| Crystal | Functional | Electron barrier height [eV] |
|---|---|---|
| film of Cu(001) on TiO<sub>2</sub>(001) (brookite structure) | ML-r2SCAN+rVV10 with HSE06 band edges | 0.51 |